Machine-learning estimates, not calculations

Within ML-HSE06, one Li atom in an interstitial position paired with substitutional F on the N site at nearest-neighbour distance in wurtzite GaN (remark: shallow levels aren't counted) is found to have a +3/+1 level relative to the VBM of 1.96 eV.
Mobile interstitial Bi in charge state -1 in ZnTe (zinc-blende) was studied in ML-predicted HSE06, where its migration energy equals 0.96 eV.